| crystal | symmetry | method | valence spin splitting [meV] |
|---|---|---|---|
| RbAuBr₆ | P1̄ | ML-r2SCAN with spin–orbit coupling | 0.0 |